# Values estimated by a neural network for real and hypothetical materials (not calculations)

Formula; Method; Remark; VBO (first layer − the second layer) [eV]
interface of β-Ga₂O₃ with β-(Al₀.₁₂₅Ga₀.₈₇₅)₂O₃, pseudomorphic on β-Al₀.₇₅In₀.₅Ga₀.₇₅O₃(001); an ML model of a dielectric-dependent hybrid+SOC; this method failed a lab check; 0.00